Surrogate-model predictions

Ba(110) on HfSiO4(101) (zircon structure) | ML-estimated r2SCAN+rVV10 (remark: this method failed a lab check: a work of adhesion's change between two substrates) | work of separation 1.4 J/m²
Ni₃Si(110) on an In(001) substrate | ML-estimated r2SCAN+rVV10 | work of separation 3.1 J/m²
Ba₂MgWO₆(100) on a GaP(100) substrate | ML-estimated r2SCAN+rVV10 | work of separation 1.5 J/m²
HoHg(111) on a NiCl₂(0001) substrate | ML-estimated r2SCAN+rVV10 (remark: this method failed a lab check: work of separation) | work of separation 1.1 J/m²
Pm-3m YPd3(110) on P-3m1 La2O2S(01-11) | ML-estimated r2SCAN+rVV10 (remark: this method failed a lab check: work of separation) | work of separation 1.4 J/m²
Cu(111) on SiO2(100) (rutile structure) | ML-estimated r2SCAN+rVV10 (remark: this method failed a lab check: a work of adhesion's change between two substrates) | work of separation 0.4 J/m²
InGaO₃(0001) on a PdF₄(110) substrate | ML-estimated r2SCAN+rVV10 | work of separation 1.9 J/m²
K₂PtS₂(011) on a tetragonal BaTiO₃(100) substrate | ML-estimated r2SCAN+rVV10 | work of separation 0.6 J/m²
NbRu(111) on a ZrMo₂O₈(20-1) substrate | ML-estimated r2SCAN+rVV10 (remark: this method failed a lab check: work of separation) | work of separation 2.8 J/m²
KTaO₃(110) on a RuSb₂(110) substrate | ML-estimated r2SCAN+rVV10 | work of separation 0.6 J/m²
P63/mmc Ti2GaN(0001) on C2/c NdNbO4(22-1) | ML-estimated r2SCAN+rVV10 (remark: this method failed a lab check: work of separation) | work of separation 2.6 J/m²
Pm-3m TiRu(100) on P63/mmc AuSn(0001) | ML-estimated r2SCAN+rVV10 | work of separation 3.6 J/m²
AlInAs₂(001) [zincblende (100)] on a Sr₃As₄(110) substrate | ML-estimated r2SCAN+rVV10 | work of separation 0.9 J/m²
Ta(110) on a WC(10-11) substrate | ML-estimated r2SCAN+rVV10 | work of separation 5.5 J/m²
P4/mbm Ta3B2(110) on P4/nmm TaMoN(001) | ML-estimated r2SCAN+rVV10 | work of separation 3.3 J/m²
Y₂SiO₅(20-1) on an Ag₂GeO₃(001) substrate | ML-estimated r2SCAN+rVV10 | work of separation 1.5 J/m²
CuMnAs(100) on a MgAu(100) substrate | ML-estimated r2SCAN+rVV10 | work of separation 2 J/m²
MgPd(100) on a Nb₂B₃(111) substrate | ML-estimated r2SCAN+rVV10 | work of separation 3.3 J/m²
SmRh(111) on a Be₂C(111) substrate | ML-estimated r2SCAN+rVV10 (remark: this method failed a lab check: work of separation) | work of separation 2.2 J/m²
CoSi₂(111) on an InF₃(0001) substrate | ML-estimated r2SCAN+rVV10 (remark: this method failed a lab check: work of separation) | work of separation 0.8 J/m²
LiPd(0001) on a SrCaSi(001) substrate | ML-estimated r2SCAN+rVV10 (remark: this method failed a lab check: work of separation) | work of separation 2.2 J/m²
TiB₂(10-11) on a CsAu(110) substrate | ML-estimated r2SCAN+rVV10 (remark: this method failed a lab check: work of separation) | work of separation 1.1 J/m²
BiOBr(001) on a MgSe₂(100) substrate | ML-estimated r2SCAN+rVV10 | work of separation 0.2 J/m²
Cs₂O(0001) on a Na₂PtO₂(011) substrate | ML-estimated r2SCAN+rVV10 | work of separation 0.2 J/m²